Values estimated by a neural network for materials that may not exist (not calculations)

With ML-r2SCAN+rVV10 with HSE06 band edges, we obtain for R$\bar{3}$m B$_{13}$C$_2$(01$\bar{1}$2) on P$\bar{3}$m1 SrMg$_2$Sb$_2$(0001) (remark: this method failed a lab check) a Φ$_{Bn}$ of 0.66 eV.
With ML-r2SCAN+rVV10 with HSE06 band edges, we obtain for P6$_3$/mmc Cd(10$\bar{1}$1) on Fd$\bar{3}$m ZnCr$_2$O$_4$(100) (remark: this method failed a lab check) a Φ$_{Bn}$ of 1.85 eV.
With ML-r2SCAN+rVV10 with HSE06 band edges, we obtain for P6$_3$/mmc V$_2$AlC(0001) on C2/m In$_2$Ge$_2$O$_7$(010) (remark: this method failed a lab check) a Φ$_{Bn}$ of -0.11 eV.
With ML-r2SCAN+rVV10 with HSE06 band edges, we obtain for Cmcm Pd$_3$Te$_2$(010) on Fd$\bar{3}$m Ge(111) (remark: this method failed a lab check) a Φ$_{Bn}$ of 0.65 eV.